Learned estimates of DFT results for materials that may not exist (not first-principles results).

ML-r2SCAN run on Be3InPS3 [R3m], (11-20) surface finished: ionization potential = 5.88 eV